Predictions of a model fitted to DFT:

crystal & space group & method & estimated electronic band gap [eV] \\
\hline
YAgSb & P-62m, no. 189 & ML-DFT-r2SCAN & 0.00 \\
TlGd4Te3 & Cmmm, no. 65 & ML-r2SCAN+rVV10 & 0.00 \\